Estimates from a network trained on simulations.

Crystal & Space group & Case & Theory & Remark & Result \\
\hline
melt-quenched amorphous (Ta₂O₅)₀.₆₉(ZrO₂)₀.₂₇₆(Nb₂O₅)₀.₀₃₄ & - & - & ML-r2SCAN with HSE06's shift & a learned potential made the glass; this method failed a lab check & estimated Tauc gap 4.62 eV \\
Al₂K₃As₃ & P2₁/m & Ho dopant on a K site (Ho(K)) & ML-r2SCAN+rVV10 with HSE06 band edges & further charges may be stable; 4f levels left out & transition level above valence band (+1/0) 1.58 eV \\
La₀.₅Y₀.₅LuO₃/SrSnO₃ heterojunction on a (001) Sr₀.₅Pb₀.₅Sn₀.₇₅Ti₀.₂₅O₃ substrate & - & - & an ML model of a dielectric-dependent hybrid+SOC & this method failed a lab check & hole barrier from the first layer into the second 1.21 eV \\
Pt₃Y & P6₃/mmc & - & ML-r2SCAN & - & shear modulus 64 GPa \\
a-Al₀.₈Ta₀.₂O₁.₀₃N₀.₄₄ on top of MoTe₂ monolayer & - & - & ML-r2SCAN with hybrid band edges & a learned potential made the glass; this method failed a lab check & electron barrier 1.07 eV \\
Mn₂MgPNO₈(001) surface & P2₁/c & from the bulk band edges & ML-r2SCAN+U & - & ionization potential 6.94 eV \\
GaInSe₃ & P6₃mc & - & ML-r2SCAN+rVV10 & - & hole mass 1.11 m_e \\
BL CuSe₂Cl & - & - & ML-r2SCAN+rVV10 & this method failed a lab check & work of separation 0.284 J/m² \\
Fe(110)/MoTe₂ monolayer contact & - & - & ML-r2SCAN+rVV10 & - & unrelaxed work of separation 1.43 J/m² \\
amorphous Si73Ti18La9 oxide & - & - & ML-r2SCAN+rVV10 & a learned potential made the glass & density 2.84 g/cm³ \\
Tl in Cu at 400 K & - & - & ML-r2SCAN & - & free energy of segregation to grain boundaries -0.77 eV \\
melt-quenched amorphous (SnO₂)₀.₆₁₆(TiO₂)₀.₃₀₃(Ga₂O₃)₀.₀₈₁ & - & - & ML-r2SCAN+rVV10 & a learned potential made the glass & density 5.76 g/cm³ \\